{"formula": "orthorhombic CaCuLaSe3(001) surface", "sg": "Cmcm", "case": "from the bulk band edges", "xc": "ML-HSE06", "ionization potential [eV]": 5.67}
{"formula": "InGaAs (75% In)–In0.5Al0.375Ga0.125As0.875P0.125 heterointerface, strained to InP (001)", "xc": "ML-HSE06 with spin–orbit coupling", "remark": "this method failed a lab check", "hole barrier from the first layer into the second [eV]": 0.30}
{"formula": "Cs3NdO3", "sg": "C2/m", "xc": "ML-r2SCAN+rVV10", "hole mass [m_e]": 5.2}
{"formula": "molybdenum containing dissolved bismuth at 900 kelvin", "xc": "ML-r2SCAN", "free energy of segregation to grain boundaries [eV]": -1.59}